Estimated by a model fitted to DFT

wurtzite zinc oxide (P6₃mc), defect pair of N at the O position and interstitial Cr; estimated HSE06 hybrid DFT; complex binding energy (neutral defects, positive = bound): 2.03 eV
monoclinic hafnium oxide (P2₁/c), defect pair of interstitial Cu and interstitial Ni; surrogate HSE06 hybrid DFT; complex binding energy (Cuᵢ (q = -1) + Niᵢ (q = -2) ⇌ (Cuᵢ-Niᵢ) (q = -3), positive = bound): 0.42 eV
α-alumina (R3̄c), defect pair of Ge at the Al position and Se at the O position; surrogate HSE06 hybrid DFT; complex binding energy (neutral defects, positive = bound): 0.64 eV
3C-SiC (F-43m), Be on Si's site next to Cl on C's site; estimated HSE06 hybrid DFT; complex binding energy (Be_Si (q = -2) + Cl_C (q = +3) ⇌ (Be_Si-Cl_C) (q = +1), positive = bound): 4.41 eV
zinc-blende indium phosphide, defect pair of N at the P position and Na at the In position; ML-HSE06 hybrid DFT; complex binding energy (Fermi energy at the conduction band edge, positive = bound): 0.59 eV
germanium-I, defect pair of interstitial Be and interstitial Cr; estimated HSE06 hybrid DFT; complex binding energy (Beᵢ (q = 0) + Crᵢ (q = +1) ⇌ (Beᵢ-Crᵢ) (q = +1), positive = bound): 0.98 eV
diamond cubic Si (Fd-3m), Ag on Si's site next to Au on Si's site; surrogate HSE06 hybrid DFT; complex binding energy (Fermi energy at the conduction band edge, positive = bound): 1.43 eV
zinc-blende Si₀.₅Ge₀.₅ (F4̄3m), defect pair of In at the Si position and interstitial H, ordered alloy structure; estimated HSE06 hybrid DFT; complex binding energy (Fermi energy at the conduction band edge, positive = bound): -0.27 eV
wurtzite beryllium oxide (P6₃mc), defect pair of C at the O position and a missing O atom; surrogate HSE06 hybrid DFT; complex binding energy (C_O (q = +2) + v_O (q = +2) ⇌ (C_O-v_O) (q = +4), positive = bound): -1.63 eV
CuAu-type In₀.₅Ga₀.₅As, defect pair of Sn at the Ga position and Zr at the Ga position, ordered alloy structure; ML-estimated HSE06 hybrid DFT; complex binding energy (neutral defects, positive = bound): -0.26 eV
wurtzite AlN (P63mc), Ga on Al's site next to Sr on Al's site; ML-predicted HSE06 hybrid DFT; complex binding energy (Fermi energy at the conduction band edge, positive = bound): -0.03 eV
anatase titanium dioxide (I4₁/amd), defect pair of Ta at the Ti position and interstitial K; surrogate HSE06 hybrid DFT; complex binding energy (Ta_Ti (q = +1) + Kᵢ (q = +1) ⇌ (Ta_Ti-Kᵢ) (q = +2), positive = bound): -0.13 eV